Estimates, from a fitted model

rubidium calcium trichloride: ML-estimated elastic constant C44 = 8.3 GPa